{"formula": "SrFe3Co3Ge5", "sg": "P63/mmc", "xc": "ML-r2SCAN", "ε2 at 1 eV excluding the intraband (Drude) term": 32.8}
{"formula": "Sr5Pt", "sg": "P31m", "xc": "ML-r2SCAN", "ε2 at 1 eV excluding the intraband (Drude) term": 26.1}
{"formula": "Cu2HfTe3", "sg": "Pmm2", "xc": "ML-r2SCAN+rVV10", "ε2 at 1 eV excluding the intraband (Drude) term": 5.11}
{"formula": "tetragonal Mg4Rh3Ni", "sg": "I4/mmm", "xc": "ML-r2SCAN", "ε2 at 1 eV excluding the intraband (Drude) term": 19.5}
{"formula": "orthorhombic HfZrPt2", "sg": "Amm2", "xc": "ML-r2SCAN", "ε2 at 1 eV excluding the intraband (Drude) term": 39.3}
{"formula": "tetragonal Ba2CuNi3P4", "sg": "I4/mmm", "xc": "ML-r2SCAN", "ε2 at 1 eV excluding the intraband (Drude) term": 18.6}
{"formula": "monoclinic Sc3ReBRh5", "sg": "C2/c", "xc": "ML-r2SCAN", "ε2 at 1 eV excluding the intraband (Drude) term": 36.7}
{"formula": "hexagonal Sc3PdIr2Sn3", "sg": "P-62m", "xc": "ML-r2SCAN", "ε2 at 1 eV excluding the intraband (Drude) term": 20.8}
{"formula": "trigonal Ni4Cu3Ca2", "sg": "P-3m1", "xc": "ML-r2SCAN", "ε2 at 1 eV excluding the intraband (Drude) term": 37.8}
{"formula": "CuAgGa", "sg": "P4/nmm", "xc": "ML-r2SCAN", "ε2 at 1 eV excluding the intraband (Drude) term": 25.0}
{"formula": "rhombohedral Sm8As3PS4", "sg": "R-3m", "xc": "ML-r2SCAN+rVV10", "ε2 at 1 eV excluding the intraband (Drude) term": 0.78}
{"formula": "tetragonal Y5Ru4Cu", "sg": "P4/mmm", "xc": "ML-r2SCAN", "ε2 at 1 eV excluding the intraband (Drude) term": 19.8}
{"formula": "monoclinic AuRh5Al", "sg": "C2/c", "xc": "ML-r2SCAN", "ε2 at 1 eV excluding the intraband (Drude) term": 76}
{"formula": "tetragonal CaY5Au4", "sg": "P4/mmm", "xc": "ML-r2SCAN", "ε2 at 1 eV excluding the intraband (Drude) term": 30.7}
{"formula": "Ba4Ni3Sn12Ru", "sg": "Cm", "xc": "ML-r2SCAN", "ε2 at 1 eV excluding the intraband (Drude) term": 37.5}
{"formula": "Y6SiBi2Te3", "sg": "C2/m", "xc": "ML-r2SCAN+rVV10", "ε2 at 1 eV excluding the intraband (Drude) term": 1.97}
{"formula": "TiNb3Au2", "sg": "P213", "xc": "ML-r2SCAN", "ε2 at 1 eV excluding the intraband (Drude) term": 55.9}
{"formula": "orthorhombic CaZn3Sn2", "sg": "Pmna", "xc": "ML-r2SCAN", "ε2 at 1 eV excluding the intraband (Drude) term": 37.7}
{"formula": "cubic ZrCuZn2", "sg": "Fm-3m", "xc": "ML-r2SCAN", "ε2 at 1 eV excluding the intraband (Drude) term": 9.7}
{"formula": "Ce2Ni12As7", "sg": "P-6", "xc": "ML-r2SCAN", "ε2 at 1 eV excluding the intraband (Drude) term": 38.2}
{"formula": "orthorhombic Sc6Cu2Pd", "sg": "Immm", "xc": "ML-r2SCAN", "ε2 at 1 eV excluding the intraband (Drude) term": 37.2}
{"formula": "tetragonal Ca4Y7Mg3TiAg2As3", "sg": "I-4m2", "xc": "ML-r2SCAN", "ε2 at 1 eV excluding the intraband (Drude) term": 28.6}
{"formula": "hexagonal CaAu6Al4", "sg": "P-6m2", "xc": "ML-r2SCAN", "ε2 at 1 eV excluding the intraband (Drude) term": 49.0}
{"formula": "orthorhombic YCu2Ge2Al", "sg": "Cmcm", "xc": "ML-r2SCAN", "ε2 at 1 eV excluding the intraband (Drude) term": 28.1}
{"formula": "La3RhAu2InGe2", "sg": "Amm2", "xc": "ML-r2SCAN", "ε2 at 1 eV excluding the intraband (Drude) term": 26.7}
{"formula": "CaLaCuNi", "sg": "F-43m", "xc": "ML-r2SCAN", "ε2 at 1 eV excluding the intraband (Drude) term": 18.1}
{"formula": "Y5Ir2Te2", "sg": "Cmce", "xc": "ML-r2SCAN", "ε2 at 1 eV excluding the intraband (Drude) term": 21.9}
{"formula": "tetragonal MgAu6Al", "sg": "P4/mmm", "xc": "ML-r2SCAN", "ε2 at 1 eV excluding the intraband (Drude) term": 15.3}
{"formula": "monoclinic ScNi2", "sg": "C2/m", "xc": "ML-r2SCAN", "ε2 at 1 eV excluding the intraband (Drude) term": 40.7}
{"formula": "cubic Cu6TiAlS8", "sg": "F-43m", "xc": "ML-r2SCAN", "ε2 at 1 eV excluding the intraband (Drude) term": 1.89}
{"formula": "cubic TiVWGa", "sg": "F-43m", "xc": "ML-r2SCAN", "ε2 at 1 eV excluding the intraband (Drude) term": 44.6}
{"formula": "CoYSe3", "sg": "P21/m", "xc": "ML-r2SCAN+rVV10", "ε2 at 1 eV excluding the intraband (Drude) term": 9.8}